# Estimates from a network trained on simulations (not simulated directly)

Q: What does ML-r2SCAN+rVV10 give for Bi26Si35Se39 glass (at.%) (remark: a learned potential made the glass)?
A: The volumetric mass density is 4.65 g/cm3.

Q: What does ML-r2SCAN with HSE06 band edges give for the Si(111)–W5Si3 interface, with segregated Sn (remark: this method failed a lab check)?
A: The electron barrier height is 0.50 eV.

Task: estimate the ML-r²SCAN result for Ga/V site exchange in GaV5 in Cmmm (charge: 0).
Answer: antisite pair formation energy (nearby sites) 0.19 eV

Task: estimate the ML-HSE06 result for phosphorus at the sulfur position in BeAg2GeS4 in I-4 (remark: further charges may be stable).
Answer: acceptor level (0/−) above Ev 1.23 eV

Task: estimate the ML-r2SCAN+rVV10 result for Nb54La21Ir16S9 glass (at.%) (remark: a learned potential made the glass).
Answer: volumetric mass density 8.87 g/cm3

Q: What does ML-r2SCAN on a learned potential's paths give for oxygen vacancy (V_O) diffusion in HfSrO3 in Pnma (ion charge: -2, path: the easiest)?
A: The migration energy is 0.61 eV.

Q: What does ML-r²SCAN give for BaCu(SeO4)2 in I41/a?
A: The conduction-band effective mass is 20.6 mₑ.

Task: estimate the ML-r2SCAN+rVV10 result for a stack of two ScHCl monolayers (remark: this method failed a lab check).
Answer: ideal work of separation 0.232 J m⁻²